According to ML-r2SCAN, with HSE06's ε∞, Sr$_{3}$NiO$_{4}$ in No. 161 has a static dielectric constant of 14.1.

According to ML-DFT-r2SCAN, Pr$_{3}$FeO$_{6}$ in No. 13 has an electronic permittivity of 4.47.